# Values estimated by a neural network for materials that may not exist (not simulated directly)

When ML PtSe$_{2}$ supported on TiN (110) is calculated with ML-r2SCAN+rVV10, the work of separation without relaxation is 1.72 J/m2. We ran ML-r2SCAN+rVV10 on ML phosphorene supported on 1T-TaS$_{2}$ and found that its work of separation without relaxation is 0.31 J/m2. When ML α-In$_{2}$Se$_{3}$ (octahedral In down) supported on Ru (10$\bar{1}$0) is calculated with ML-r2SCAN+rVV10, the work of separation without relaxation is 3.99 J/m2. When ML PbI$_{2}$ supported on Mo (110) is calculated with ML-r2SCAN+rVV10, the work of separation without relaxation is 2.13 J/m2. When monolayer arsenene on TiSe2 is calculated with ML-r2SCAN+rVV10, the work of separation without relaxation is 0.27 J/m2. We ran ML-r2SCAN+rVV10 on ML GaTe supported on Ni (100) and found that its work of separation without relaxation is 1.36 J/m2. When ML SnS supported on Cu (100) is calculated with ML-r2SCAN+rVV10, the work of separation without relaxation is 1.10 J/m2. When ML MoTe$_{2}$ supported on Ta$_{2}$Se is calculated with ML-r2SCAN+rVV10, the work of separation without relaxation is 0.34 J/m2.